1. ZrCo4Si2 (space group P42/mnm): ML-r2SCAN meta-GGA shear modulus μ 74 GPa
2. InPO4·H2O (space group P-1), In vacancy: ML-HSE06 hybrid DFT (remark: further charges may be stable) (0/-) level relative to the valence band maximum 1.73 eV
3. Ge5Te4I2 (space group I4/mcm): ML-r2SCAN+rVV10 predicted bandgap 0.36 eV
4. ZrTi2O6 (space group C2/c): ML-DFT (PBEsol) shear modulus μ 64 GPa
5. RaHf3Ge2As5Pd2 (space group C2/m): ML-r2SCAN+rVV10 ΔH_f -0.84 eV atom⁻¹
6. TaSe2 (2L): ML-r2SCAN+rVV10 (remark: this method failed a lab check) work of separation W_sep 0.359 J/m²
7. Sr3Al2Ti2SiO12 (space group I41/acd): ML-HSE06 hybrid DFT predicted bandgap 4.78 eV
8. Zr3GeC2 (space group P63/mmc), neutral Ge vacancy, Ge-rich: ML-r2SCAN meta-GGA E_f 2.04 eV